A fitted model's guesses for materials that may not exist.

film of tetragonal HgCdTe₂(100) [zincblende (110)] on cubic argon(111) / ML-r²SCAN+rVV10 (remark: this method failed a lab check) / work of separation: 0.1 J/m²
Fd-3m ZnGa2O4(111) on P63/mmc V2GaC(0001) / ML-r²SCAN+rVV10 (remark: this method failed a lab check) / work of separation: 3.4 J/m²
film of cubic strontium sulfide (100) on tetragonal zinc silicon arsenide (110) / ML-r²SCAN+rVV10 (remark: this method failed a lab check) / work of separation: 0.4 J/m²
film of cubic cobalt monosilicide (100) on tetragonal barium titanate (100) / ML-r²SCAN+rVV10 (remark: this method failed a lab check) / work of separation: 1.6 J/m²
film of bcc lithium(100) on orthorhombic barium metaplumbate (100) / ML-r²SCAN+rVV10 (remark: this method failed a lab check) / work of separation: 4.3 J/m²
film of half-Heusler ThNiSn(100) on kesterite Cu₂ZnGeTe₄(001) / ML-r²SCAN+rVV10 (remark: this method failed a lab check) / work of separation: 1.9 J/m²
film of rhombohedral thallium bismuth telluride (101̄4) on orthorhombic PdP₂O₆(210) / ML-r²SCAN+rVV10 (remark: this method failed a lab check) / work of separation: 1.0 J/m²
film of hexagonal Ti₂AlC(0001) on cubic zirconia(111) / ML-r²SCAN+rVV10 (remark: this method failed a lab check) / work of separation: 2.7 J/m²
film of cubic cesium bromide (110) on orthorhombic zinc orthostannate (010) [spinel (110)], fit 3 / ML-r²SCAN+rVV10 (remark: this method failed a lab check) / work of separation: 0.8 J/m²
film of trigonal tin diselenide (0001) on orthorhombic scandium(III) sulfide (001) / ML-r²SCAN+rVV10 (remark: this method failed a lab check) / work of separation: 0.3 J/m²
film of C15 YRh₂(100) on cubic zirconia(110) / ML-r²SCAN+rVV10 (remark: this method failed a lab check) / work of separation: 2.2 J/m²
film of hexagonal Sc₅Ge₃(101̄0) on tetragonal CoPt(001) / ML-r²SCAN+rVV10 (remark: this method failed a lab check) / work of separation: 4.4 J/m²
film of 4H silicon carbide (101̄0) on orthorhombic copper antimony disulfide (001) / ML-r²SCAN+rVV10 (remark: this method failed a lab check) / work of separation: 1.7 J/m²
film of tetragonal Ta₂Ni(101) on hexagonal tungsten carbide (101̄1) / ML-r²SCAN+rVV10 (remark: this method failed a lab check) / work of separation: 5.6 J/m²
film of monoclinic zirconium trisulfide (001) on cubic cesium bromide (110) / ML-r²SCAN+rVV10 (remark: this method failed a lab check) / work of separation: 0.2 J/m²
film of B1 sodium iodide (100) on orthorhombic InGaN₂(100) [wurtzite (11-20)] / ML-r²SCAN+rVV10 (remark: this method failed a lab check) / work of separation: 0.7 J/m²
film of rhombohedral copper aluminum oxide (011̄2) on wurtz-stannite Cu₂CdSiSe₄(110) / ML-r²SCAN+rVV10 (remark: this method failed a lab check) / work of separation: 0.5 J/m²
film of cubic SrHg(110) on face-centered cubic silver(111) / ML-r²SCAN+rVV10 (remark: this method failed a lab check) / work of separation: 1.7 J/m²
film of orthorhombic silver thiophosphate (100) on rock-salt magnesium oxide (100) / ML-r²SCAN+rVV10 (remark: this method failed a lab check) / work of separation: 0.5 J/m²
film of monoclinic bismuth vanadate (010) on rhombohedral magnesium carbonate (101̄4) / ML-r²SCAN+rVV10 (remark: this method failed a lab check) / work of separation: 0.8 J/m²
film of hexagonal titanium(101̄1) on cubic Laves phase ScNi₂(110) / ML-r²SCAN+rVV10 (remark: this method failed a lab check) / work of separation: 4.6 J/m²
film of orthorhombic BaPdS₂(110) on monoclinic magnesium metavanadate (001), fit 2 / ML-r²SCAN+rVV10 (remark: this method failed a lab check) / work of separation: 0.5 J/m²
film of cubic germanium telluride (111) on Td-WTe₂(001) / ML-r²SCAN+rVV10 (remark: this method failed a lab check) / work of separation: 0.3 J/m²
film of tetragonal strontium orthotitanate (110) on hexagonal ruthenium(0001), fit 2 / ML-r²SCAN+rVV10 (remark: this method failed a lab check) / work of separation: 1.7 J/m²